Machine-learning estimates, not calculations

Compound, Method, Interface separation energy [J/m2]
cubic LaPb3 (100)/monoclinic NbTe2 (20-1), ML-estimated r²SCAN+rVV10, 1.1
P63/mmc Dy(0001) on Fd-3m YIr2(111), ML-estimated r²SCAN+rVV10, 3.7
tetragonal Na2HgO2 (001)/tetragonal MnF2 (110), ML-estimated r²SCAN+rVV10, 0.6
P63/mmc Tl(0001) on Pm-3m RuAl(110), ML-estimated r²SCAN+rVV10, 2